Output of a DFT surrogate.

At the ML-r2SCAN + spin-orbit coupling level, VSrNaO<sub>5</sub> (Pbcm) shows a spin-orbit-induced spin splitting in the valence band of 0.00 meV.

According to ML-r2SCAN + spin-orbit coupling, Rh<sub>3</sub>CsO<sub>5</sub> (C2/m) has a spin-orbit-induced spin splitting in the valence band of 0.00 meV.

According to ML-r2SCAN + spin-orbit coupling, Rb<sub>3</sub>Li<sub>3</sub>Mg<sub>3</sub>H<sub>24</sub>Ir<sub>4</sub> (P2<sub>1</sub>/m) has a spin-orbit-induced spin splitting in the valence band of 0.00 meV.

At the ML-r2SCAN + spin-orbit coupling level, Cd<sub>13</sub>H<sub>19</sub>BrO<sub>3</sub> (P2<sub>1</sub>) shows a spin-orbit-induced spin splitting in the valence band of 1.30 meV.

According to ML-r2SCAN + spin-orbit coupling, C<sub>8</sub>H<sub>9</sub>IO<sub>2</sub> (Cmc2<sub>1</sub>) has a spin-orbit-induced spin splitting in the valence band of 6.81 meV.

According to ML-r2SCAN + spin-orbit coupling, Sc<sub>2</sub>Lu<sub>2</sub>Ca<sub>3</sub>Sr<sub>3</sub>O<sub>12</sub> (Pm) has a spin-orbit-induced spin splitting in the valence band of 0.01 meV.

According to ML-r2SCAN + spin-orbit coupling, Ca3Sn2Sb4 (C2/c) has a spin-orbit-induced spin splitting in the valence band of 0.00 meV.

At the ML-r2SCAN + spin-orbit coupling level, In4SnTe7 (Pmn21) shows a spin-orbit-induced spin splitting in the valence band of 21.73 meV.

According to ML-r2SCAN + spin-orbit coupling, H<sub>3</sub>C<sub>9</sub>Cl<sub>2</sub>F<sub>3</sub> (Pnma) has a spin-orbit-induced spin splitting in the valence band of 0.00 meV.

According to ML-r2SCAN + spin-orbit coupling, InLuBa<sub>2</sub>Te<sub>5</sub> (Cmc2<sub>1</sub>) has a spin-orbit-induced spin splitting in the valence band of 0.00 meV.

At the ML-r2SCAN + spin-orbit coupling level, calcium metastannate (Imma) shows a spin-orbit-induced spin splitting in the valence band of 0.00 meV.

At the ML-r2SCAN + spin-orbit coupling level, Na5InSe4 (Pbca) shows a spin-orbit-induced spin splitting in the valence band of 0.00 meV.

According to ML-r2SCAN + spin-orbit coupling, Ba<sub>20</sub>OTe<sub>19</sub> (P-1) has a spin-orbit-induced spin splitting in the valence band of 0.00 meV.

At the ML-r2SCAN + spin-orbit coupling level, AlCsRb<sub>2</sub>N<sub>2</sub> (Ibam) shows a spin-orbit-induced spin splitting in the valence band of 0.00 meV.

At the ML-r2SCAN + spin-orbit coupling level, CoKCsS<sub>2</sub> (Imm2) shows a spin-orbit-induced spin splitting in the valence band of 0.13 meV.

According to ML-r2SCAN + spin-orbit coupling, ZrAgLiSe<sub>3</sub> (P2<sub>1</sub>/m) has a spin-orbit-induced spin splitting in the valence band of 0.00 meV.

According to ML-r2SCAN + spin-orbit coupling, C<sub>11</sub>H<sub>12</sub>ClBr<sub>3</sub>O (P-1) has a spin-orbit-induced spin splitting in the valence band of 0.00 meV.

At the ML-r2SCAN + spin-orbit coupling level, C<sub>8</sub>H<sub>4</sub>O<sub>8</sub>Ba<sub>2</sub> (P-1) shows a spin-orbit-induced spin splitting in the valence band of 0.00 meV.

At the ML-r2SCAN + spin-orbit coupling level, Pb<sub>3</sub>As<sub>2</sub>O<sub>6</sub>Br<sub>4</sub> (C2/c) shows a spin-orbit-induced spin splitting in the valence band of 0.00 meV.

At the ML-r2SCAN + spin-orbit coupling level, Na<sub>2</sub>SnSe<sub>2</sub>O<sub>6</sub> (C2/m) shows a spin-orbit-induced spin splitting in the valence band of 0.00 meV.

According to ML-r2SCAN + spin-orbit coupling, In<sub>3</sub>YSb<sub>6</sub>Se<sub>9</sub> (P1) has a spin-orbit-induced spin splitting in the valence band of 46.01 meV.

At the ML-r2SCAN + spin-orbit coupling level, Mo<sub>3</sub>NbRb<sub>2</sub>S<sub>10</sub> (P-1) shows a spin-orbit-induced spin splitting in the valence band of 0.00 meV.

According to ML-r2SCAN + spin-orbit coupling, HfFr<sub>2</sub>S<sub>3</sub> (Pnma) has a spin-orbit-induced spin splitting in the valence band of 0.00 meV.

According to ML-r2SCAN + spin-orbit coupling, Bi2S6O21 (P-1) has a spin-orbit-induced spin splitting in the valence band of 0.00 meV.

At the ML-r2SCAN + spin-orbit coupling level, Cs<sub>2</sub>Sb<sub>4</sub>Te<sub>11</sub> (C2/m) shows a spin-orbit-induced spin splitting in the valence band of 0.00 meV.

According to ML-r2SCAN + spin-orbit coupling, HfPbSiO<sub>5</sub> (P-1) has a spin-orbit-induced spin splitting in the valence band of 0.00 meV.

According to ML-r2SCAN + spin-orbit coupling, beryllium polyphosphate (I-42d) has a spin-orbit-induced spin splitting in the valence band of 0.02 meV.

According to ML-r2SCAN + spin-orbit coupling, Sr<sub>4</sub>B<sub>2</sub>ON<sub>4</sub> (Cmce) has a spin-orbit-induced spin splitting in the valence band of 0.00 meV.

At the ML-r2SCAN + spin-orbit coupling level, BeS<sub>2</sub> (R-3m) shows a spin-orbit-induced spin splitting in the valence band of 0.00 meV.

According to ML-r2SCAN + spin-orbit coupling, gallium sesquitelluride (Imm2) has a spin-orbit-induced spin splitting in the valence band of 3.21 meV.

At the ML-r2SCAN + spin-orbit coupling level, WKO<sub>3</sub>F (P-6) shows a spin-orbit-induced spin splitting in the valence band of 0.00 meV.

At the ML-r2SCAN + spin-orbit coupling level, AgCeNSe (P4/nmm) shows a spin-orbit-induced spin splitting in the valence band of 0.00 meV.